In$_{0.56}$Sn$_{0.33}$Y$_{0.11}$O$_x$ glass by ML-DFT (r2SCAN) (remark: a learned potential made the glass) → DC dielectric constant 16.0
KTa0.5Nb0.5O3/La0.5Y0.5Ga0.5Sc0.5O3 on BaTiO3(001) by an ML model of a dielectric-dependent hybrid + SOC (remark: this method failed a lab check) → CBO (La$_{0.5}$Y$_{0.5}$Ga$_{0.5}$Sc$_{0.5}$O$_3$ − KTa$_{0.5}$Nb$_{0.5}$O$_3$) 3.24 eV
sodium ferrite (I-42d), F in an interstitial position (F$_{\mathrm{i}}$) by an ML model of the study of a defect (r²SCAN, against HSE06's band edges, with one trapped carrier's self-interaction removed) (remark: further charges may be stable) → defect formation energy (DFE) with E$_F$ at the center of the band gap, under defect-favoring growth conditions 1.13 eV
nickel dioxide (P-3m1), Ge on the Ni site (Ge$_{\mathrm{Ni}}$) by ML-hybrid DFT (HSE06) (remark: further charges may be stable) → (+/0) donor level above the valence band 0.39 eV
dicopper antimonide contact to aluminum nitride (000-1) by ML-r²SCAN with HSE06 band edges (remark: this method failed a lab check) → E$_c$ − E$_F$ at the interface 3.37 eV
film of fcc aluminum (100) on orthorhombic scandium aluminate (110) by ML-r²SCAN+rVV10 with HSE06 band edges (remark: this method failed a lab check) → E$_c$ − E$_F$ at the interface 2.12 eV
Mg$_2$MnNb$_2$ZnPd$_{18}$ (01-18) (R3m) by ML-RPBE → ΔE_H (RPBE) -0.44 eV
amorphous Zr$_{0.6}$Si$_{0.4}$O$_{1.71}$N$_{0.19}$ gate dielectric on molybdenum disulfide monolayer by ML-r²SCAN with hybrid band edges (remark: a learned potential made the glass; this method failed a lab check) → conduction-edge offset (Zr$_{0.6}$Si$_{0.4}$O$_{1.71}$N$_{0.19}$ relative to MoS$_2$) 1.92 eV
Zr2CoSi2 (C2/m) by ML-DFT (r2SCAN) → shear modulus of elasticity 105 GPa
Mo2SbO6 (P21) by ML-DFT (r2SCAN) (remark: without LO-TO splitting) → top zone-centre optical mode 777 cm^-1
vanadium (110) on calcium zirconate (001) by ML-r²SCAN+rVV10 with HSE06 band edges → E$_c$ − E$_F$ at the interface 0.91 eV
Os3Ir on amorphous Al2O3 by ML-DFT (r2SCAN) (remark: a learned potential made the glass) → unrelaxed work of adhesion 1.67 J m-2
HfZr$_2$N$_4$ (Pnma), temperature: 300 by ML-DFT (r2SCAN) → Tr(κ$_L$)/3 of the isotopically pure material at 300 K (BTE, r2SCAN functional) 6.1 W/(m·K)
NiGe$_2$PtN$_4$ (Pccm), migration of the Pt interstitial, ion charge: 2, path: the easiest by ML-r²SCAN on a learned potential's paths → migration barrier E$_m$ 1.07 eV
YLiSn2S4 (P2/m), (10-1) surface, from the bulk band edges by ML-DFT (r2SCAN) → ionization potential 4.22 eV
Rh$_5$As$_2$ (112) (P4/mmm) by ML-r²SCAN+rVV10 → work function 4.85 eV
Hf$_{0.78}$Si$_{0.22}$ glass (2.284 g/cc) by ML-r²SCAN+rVV10 (remark: a learned potential made the glass) → elastic modulus (E) 123 GPa
Tl$_2$Ni$_3$O$_4$ (Fmmm) by ML-DFT (r2SCAN) → effective mass (holes) 1.94 m₀
Pa-3 PdAs2(100) on F-43m CdSe(110) by ML-r²SCAN+rVV10 with HSE06 band edges (remark: this method failed a lab check) → E$_c$ − E$_F$ at the interface 0.17 eV
Sc$_3$Au$_2$Ga (11-20) (P-3m1) by ML-DFT (r2SCAN) → work function 3.82 eV
β-Al$_{0.5}$In$_{0.5}$GaO$_3$/β-Al$_{0.25}$In$_{0.5}$Ga$_{1.25}$O$_3$ interface grown on β-AlGaO$_3$(001) by an ML model of a dielectric-dependent hybrid + SOC (remark: this method failed a lab check) → VBO (β-Al$_{0.5}$In$_{0.5}$GaO$_3$ − β-Al$_{0.25}$In$_{0.5}$Ga$_{1.25}$O$_3$) 0.04 eV
ZnCdSe (Zn content 12.5%)/Hg$_{0.25}$Zn$_{0.75}$S$_{0.0625}$Se$_{0.9375}$ interface grown on Zn$_{0.375}$Cd$_{0.625}$Se(001) by ML-HSE06 + SOC (remark: this method failed a lab check) → CBO (Hg$_{0.25}$Zn$_{0.75}$S$_{0.0625}$Se$_{0.9375}$ − Zn$_{0.125}$Cd$_{0.875}$Se) 0.08 eV
NbBi6AsO13 (P1), O migration by the vacancy mechanism, charge: -2, path: the easiest by ML-HSE06 on a learned potential's paths → migration barrier E$_m$ 0.62 eV
Ti$_4$CON$_2$ (P2/m) by ML-r²SCAN+rVV10 (remark: without LO-TO splitting) → top zone-centre optical mode 676 cm^-1